Estimates, from a fitted model

Columns: ML-estimated volume per atom [Å³/atom]; ML-estimated Vickers hardness [HV]; ML-estimated Debye temperature [K]; ML-estimated T_m [kelvin]
Ba4K7S45 is 26.8 99 200 630
ZnCsH3 (P21/c) is 19.62 131 180 540
YbMg is 30.0 72 190 960
ZnNaBP2O11 is 13.47 438 390 820
InK2H2Br5O is 26.4 67 140 550
Cr2H14C6Se2Sn4O7 is 13.26 207 230 620
SbH3SeF6 is 13.86 99 190 350
In2S5 is 23.5 205 220 970